Machine-learning estimates, not calculations

With ML-predicted r2SCAN+rVV10, we obtain for Fd-3m La2Zr2O7(110) on F-43m InAs(110) a work of separation of 0.51 J/m². With ML-predicted r2SCAN+rVV10, we obtain for a cubic CoSi(100)/cubic HfPdSn(100) stack (remark: this method failed a lab check: work of separation) a work of separation of 3.07 J/m². Calculations on Pbcn MgNb2O6(010) on R-3m LaSb5O12(10-14) with ML-predicted r2SCAN+rVV10 yield a work of separation of 0.56 J/m². With ML-predicted r2SCAN+rVV10, we obtain for a cubic Li3Sb(110)/cubic BP(110) stack a work of separation of 1.11 J/m². With ML-predicted r2SCAN+rVV10, we obtain for I4/m Zr5Te4(100) on Cmce BaSiN2(010) (remark: this method failed a lab check: work of separation) a work of separation of 0.32 J/m². With ML-predicted r2SCAN+rVV10, we obtain for a cubic Au(110)/orthorhombic Pd3B(001) stack a work of separation of 2.46 J/m². With ML-predicted r2SCAN+rVV10, we obtain for a cubic ZrRu(100)/cubic CsPbF3(100) stack (remark: this method failed a lab check: work of separation) a work of separation of 1.79 J/m². With ML-predicted r2SCAN+rVV10, we obtain for I-4 Cu2ZnGeTe4(100) on F-43m TiCoSb(100) a work of separation of 1.5 J/m². Calculations on a hexagonal Hf5Ge3(0001)/rhombohedral NaLuS2(0001) stack with ML-predicted r2SCAN+rVV10 (remark: this method failed a lab check: work of separation) yield a work of separation of 1.25 J/m². Calculations on a hexagonal Ti3Al(0001)/orthorhombic NiSb2(010) stack with ML-predicted r2SCAN+rVV10 yield a work of separation of 2.48 J/m². Calculations on a tetragonal Ta2Si(211)/tetragonal Ta2Ni(211) stack with ML-predicted r2SCAN+rVV10 yield a work of separation of 5.09 J/m². With ML-predicted r2SCAN+rVV10, we obtain for Cu(111) on CaF2(111) (fluorite structure) (remark: this method failed a lab check: a work of adhesion's change between two substrates) a work of separation of 0.45 J/m². Calculations on a monoclinic Ni3Sn4(20-1)/cubic La(100) stack with ML-predicted r2SCAN+rVV10 yield a work of separation of 2.8 J/m². Calculations on a cubic ErSb(100)/orthorhombic Ir2Si(100) stack with ML-predicted r2SCAN+rVV10 yield a work of separation of 2.78 J/m². With ML-predicted r2SCAN+rVV10, we obtain for a cubic BaSnO3(110)/monoclinic ScTaO4(110) stack a work of separation of 1.94 J/m². With ML-predicted r2SCAN+rVV10, we obtain for an orthorhombic Cu3Al(100)/rhombohedral CaSnF6(01-12) stack (remark: this method failed a lab check: work of separation) a work of separation of 0.54 J/m².